Surrogate-model predictions for known or invented materials (not first-principles results):

Crystal  Space group  Case  Theory  Remark  Result
Ca2Si5N8  Pmn21  -  ML-DFT-r2SCAN  without LO-TO splitting  highest zone-center phonon 1145 cm-1
double-layer GaGeSe  -  -  ML-r2SCAN+rVV10  this method failed a lab check  work of separation 0.251 J/m²
Ge2Te3W3Se4S6  Cmcm  -  ML-r2SCAN+rVV10  -  electron effective mass 0.47 m_e
Ba9GeAs7Pb15Au4  No. 1  -  ML-DFT-r2SCAN  -  formation energy -0.67 eV/atom
AlNi8MoPt6  P-62m  -  ML-DFT-r2SCAN  -  plasma frequency 3.26 eV
(010) BaPt3Al5 surface  No. 63  -  ML-DFT-r2SCAN  -  surface energy 1.18 J/m2
K5SiP3  No. 14  -  ML-DFT-r2SCAN  -  bulk modulus 22.4 GPa
PbZrO3/SrHfO3 interface, (001) orientation, at the in-plane lattice constant of SrZrO3  -  -  an ML model of a dielectric-dependent hybrid + SOC  this method failed a lab check  hole barrier from the first layer into the second 1.26 eV
CaCdHf2O6  No. 148  -  ML-DFT-r2SCAN  -  bulk modulus 135 GPa
(001) ScZrTi2Bi2 surface  No. 107  -  an ML model of the study of adsorption in HSE06 (starting from r2SCAN's structures)  -  adsorption energy of H by HSE06 -0.13 eV
NiSO5  P212121  -  ML-r2SCAN+U  -  predicted band gap 0.54 eV
(210) PrBi2 surface  No. 58  -  ML-DFT-r2SCAN  -  work function 3.88 eV
a-SiO2/a-HfO2 (oxide layer: 75% Cs + 25% Ca)  -  -  ML-DFT-r2SCAN  a learned potential made the glass; this method failed a lab check; the HfO2 is largely crystalline  threshold shift -1.981 V
Na2VP6WO20  No. 147  -  ML-r2SCAN+U  -  shear modulus 31.0 GPa
amorphous 69.5CaO–22Al2O3–8.5SiO2 (mol%)  -  -  ML-r2SCAN+rVV10  a learned potential made the glass  density 2.93 g/cm³
monolayer Bi2Te3 on a Pt3Sn(111) electrode  -  -  ML-r2SCAN+rVV10  -  unrelaxed work of separation 1.13 J/m²
CsInGa2Cl8  No. 147  -  ML-DFT-HSE06  -  predicted band gap 4.63 eV
Mo3Rh3Pd2  No. 71  V(Pd)^{×} defect, Pd-rich  ML-DFT-r2SCAN  -  formation energy 2.22 eV
PtBi–4H-SiC(000-1) interface  -  -  ML-r2SCAN with HSE06 band edges  this method failed a lab check  electron barrier 1.25 eV
amorphous 42.3ZrO2–30.9SiO2–14.3Al2O3–12.6TiO2 (mol%)  -  -  ML-DFT-r2SCAN  a learned potential made the glass  static dielectric constant 12.4
RbEr5P12Ru19  No. 43  -  ML-DFT-r2SCAN  -  bulk modulus 176 GPa
(112) Cs2HgZn2Te4 surface  No. 72  -  ML-r2SCAN+rVV10  -  surface energy 0.32 J/m2
Zr3CN  No. 156  -  ML-DFT-r2SCAN  -  predicted band gap 0.00 eV
amorphous Lu10B23Ge12S55  -  -  ML-r2SCAN+rVV10  a learned potential made the glass  Young's modulus 31.1 GPa
LiYTe2  No. 166  -  ML-r2SCAN and r2SCAN+rVV10  -  static dielectric constant 19.2
β-Al0.25Ga1.75O3/β-Al1.25In0.25Ga0.5O3 interface, (010) orientation, at the in-plane lattice constant of β-Al0.5Ga1.5O3  -  -  an ML model of a dielectric-dependent hybrid + SOC  this method failed a lab check  hole barrier from the first layer into the second 0.17 eV
amorphous La83Mg17 oxide  -  -  ML-r2SCAN+rVV10  a learned potential made the glass  density 5.91 g/cm³
Ta9Nb4Te8  I4/mmm  -  ML-DFT-r2SCAN  -  predicted band gap 0.00 eV
TlHf2S4  No. 62  -  ML-DFT-HSE06  -  predicted band gap 0.00 eV
PbPdO2  No. 74  V(O)^{×} defect, O-rich  ML-DFT-r2SCAN  -  formation energy 2.73 eV
SrNiSb  No. 187  -  ML-PBEsol + SOC  -  resistivity at 300 K 26.5 μΩ cm
amorphous Si62Nb38 oxynitride with 24% N  -  -  ML-r2SCAN+rVV10  a learned potential made the glass  density 3.42 g/cm³